Estimates for ideal, clean interfaces

ML-predicted r2SCAN+rVV10 run on Ir2P(100) (Fm-3m) on NbO(100) (Pm-3m) finished: work of separation per unit area = 5.6 J m-2
ML-predicted r2SCAN+rVV10 run on LaH2(110) (Fm-3m) on FeAs2(010) (Pnnm) (remark: this method failed a lab check: work of separation) finished: work of separation per unit area = 1.4 J m-2
ML-predicted r2SCAN+rVV10 run on ErAs(100) (Fm-3m) on LaCu2(10-10) (P6/mmm) finished: work of separation per unit area = 1.8 J m-2
ML-predicted r2SCAN+rVV10 run on TiO(001) (C2/m) on YH2(110) (Fm-3m) finished: work of separation per unit area = 2 J m-2
ML-predicted r2SCAN+rVV10 run on Nb3Sn(100) (Pm-3n) on Ti9Se2(100) (Pbam) finished: work of separation per unit area = 3.9 J m-2
ML-predicted r2SCAN+rVV10 run on P63/mmc Mo2GaC(0001) on Im-3m Na(110) finished: work of separation per unit area = 1.5 J m-2
ML-predicted r2SCAN+rVV10 run on Sc2C(0001) (P-3m1) on CoCr2O4(111) (Fd-3m) (remark: this method failed a lab check: work of separation) finished: work of separation per unit area = 3.2 J m-2
ML-predicted r2SCAN+rVV10 run on Pm-3m Ti3AlN(100) on I4/m Ta4N5(100) finished: work of separation per unit area = 3.1 J m-2
ML-predicted r2SCAN+rVV10 run on Pm-3m YB6(110) on Cmcm ScSi(010) finished: work of separation per unit area = 3.4 J m-2
ML-predicted r2SCAN+rVV10 run on Cmmm Ta5B6(010) on Pm-3m PbTiO3(110) (remark: this method failed a lab check: work of separation) finished: work of separation per unit area = 2.1 J m-2
ML-predicted r2SCAN+rVV10 run on WB2(0001) (P6_3/mmc) on Hf2Si(101) (I4/mcm) finished: work of separation per unit area = 4.6 J m-2
ML-predicted r2SCAN+rVV10 run on LiPd(10-11) (P-6m2) on Cu15Si4(110) (I-43d) finished: work of separation per unit area = 2.9 J m-2